Output of a DFT surrogate for possibly hypothetical materials

[ML-r²SCAN] HgCu₃Ga₃Be₂Se₆ (R3m): ε_s = 13.2
[ML-HSE] Sr2MgAs2 (Cmc21), Al on Mg's site (remark: further charges may be stable): (+1/0) CTL above the VBM = 1.81 eV